ML estimates for materials that may not exist

Formula & Space group & Case & Method & Remark & Result \\
\hline
glassy Y23.6Sc12.6Si3.1O60.6 & - & - & ML-r2SCAN meta-GGA & a learned potential made the glass & formation energy -3.47 eV per atom \\
ordered Mg0.25Zn0.75Se & P-43m & H_i, in the growth that favours it most & ML-r2SCAN+rVV10 with HSE06 band edges & further charges may be stable & defect formation energy with EF halfway between the VBM and CBM 1.97 eV \\
OsLa2O5 (100) surface & I4/m & from the bulk band edges & ML-r2SCAN meta-GGA & - & valence band maximum below the vacuum level 3.92 eV \\
CrMoB3 & Cmcm & neutral V_Mo, Mo-rich & ML-r2SCAN meta-GGA & - & formation enthalpy 1.85 eV \\